Estimated by a model fitted to DFT

Sn(100) on BaF2(110) (fluorite structure) by ML-predicted r2SCAN+rVV10 (remark: this method failed a lab check: a work of adhesion's change between two substrates) => W<sub>sep</sub> 0.33 J m-2
cubic Cu<sub>3</sub>Au(100) with a hexagonal LaCu<sub>2</sub>(0001) overlayer by ML-predicted r2SCAN+rVV10 => W<sub>sep</sub> 3.1 J m-2
Pnma MoO3(100) on P-4m2 AlGaAs2(100) [zincblende (110)] by ML-predicted r2SCAN+rVV10 => W<sub>sep</sub> 0.91 J m-2
B2 YbIn(110) with a monoclinic MoO<sub>2</sub>(010) overlayer by ML-predicted r2SCAN+rVV10 => W<sub>sep</sub> 2.01 J m-2
rhombohedral MgAl<sub>2</sub>Se<sub>4</sub>(0001) with a wurtzite-kesterite Ag<sub>2</sub>ZnSiS<sub>4</sub>(010) overlayer by ML-predicted r2SCAN+rVV10 => W<sub>sep</sub> 0.29 J m-2
MgCu2-type ScNi<sub>2</sub>(111) with a body-centered cubic W(110) overlayer by ML-predicted r2SCAN+rVV10 => W<sub>sep</sub> 4.97 J m-2
orthorhombic GeSe(100) with a face-centered cubic Au(110) overlayer by ML-predicted r2SCAN+rVV10 (remark: this method failed a lab check: work of separation) => W<sub>sep</sub> 1.1 J m-2
cubic CoSi<sub>2</sub>(110) with a rhombohedral perovskite LaCuO<sub>3</sub>(10-14) overlayer by ML-predicted r2SCAN+rVV10 => W<sub>sep</sub> 4.01 J m-2
cubic Nb<sub>3</sub>Ge(100) with a hexagonal Ti(10-11) overlayer by ML-predicted r2SCAN+rVV10 => W<sub>sep</sub> 4.32 J m-2
Fm-3m Cu(110) on Fm-3m LiI(111) by ML-predicted r2SCAN+rVV10 (remark: this method failed a lab check: work of separation) => W<sub>sep</sub> 0.83 J m-2
orthorhombic Zr<sub>3</sub>AlN(001) with a hexagonal YGa<sub>2</sub>(10-11) overlayer by ML-predicted r2SCAN+rVV10 => W<sub>sep</sub> 2.39 J m-2
P63/mmc Tb(10-11) on P63/mcm Ti5Si3(0001) by ML-predicted r2SCAN+rVV10 => W<sub>sep</sub> 2.87 J m-2
cubic TiN(100) with a MgCu2-type YPt<sub>2</sub>(100) overlayer by ML-predicted r2SCAN+rVV10 => W<sub>sep</sub> 1.89 J m-2
C2/m Ni3Sn4(100) on Pnma SrCO3(001) by ML-predicted r2SCAN+rVV10 (remark: this method failed a lab check: work of separation) => W<sub>sep</sub> 1.02 J m-2
C2 Ni5Ge3(110) on R3m NiS(11-20) by ML-predicted r2SCAN+rVV10 => W<sub>sep</sub> 1.91 J m-2
tetragonal MnAl(201) with a delafossite PtCoO<sub>2</sub>(0001) overlayer by ML-predicted r2SCAN+rVV10 => W<sub>sep</sub> 5.8 J m-2